# Properties predicted by machine learning for known or invented materials

With ML-HSE06, on the structure from r2SCAN+U, we obtain for TaNiNdCaO6 (P2_1, no. 4) an electronic permittivity of 4.26.
Calculations on Zr3BN5 (P21/c) with ML-HSE06 yield an electronic permittivity of 7.73.
With ML-HSE06, we obtain for magnesium pyroarsenate (Mg2As2O7) (I-42d, no. 122) an electronic permittivity of 2.90.
With ML-HSE06, we obtain for BaTeW4O16 (P-1) an electronic permittivity of 4.32.
With ML-HSE06, we obtain for Zn4Ga8Ba5O21 (I4/m, no. 87) an electronic permittivity of 3.35.
Calculations on BiCa2I (C2/c, no. 15) with ML-r2SCAN yield an electronic permittivity by r2SCAN of 6.82.
With ML-r2SCAN and r2SCAN+rVV10, we obtain for magnesium indium selenide (MgIn2Se4) (I-42m, no. 121) an electronic permittivity of 6.07.
Calculations on ScMnMgS4 (P-1, no. 2) with ML-HSE06 yield an electronic permittivity of 7.06.
Calculations on La3AuSrS7 (P63) with ML-HSE06 yield an electronic permittivity of 6.41.
Calculations on Na2LaAlZnAg2P4 (P2/m) with ML-HSE06 yield an electronic permittivity of 9.5.
With ML-HSE06, we obtain for YAgMgF6 (P42nm) an electronic permittivity of 2.12.
With ML-r2SCAN and r2SCAN+rVV10, we obtain for PbAg3VLu2S8 (P-1, no. 2) an electronic permittivity of 8.5.
Calculations on Sr2NiP2Se8 (P2_1, no. 4) with ML-HSE06 yield an electronic permittivity of 5.98.
With ML-HSE06, we obtain for Hf2TaO2N3 (Cmcm) an electronic permittivity of 5.70.
Calculations on SnCa3Se4 (Pm-3m, no. 221) with ML-r2SCAN yield an electronic permittivity of 11.1.
With ML-HSE06, we obtain for scandium(III) sulfide (Sc2S3) (P-1, no. 2) an electronic permittivity of 6.49.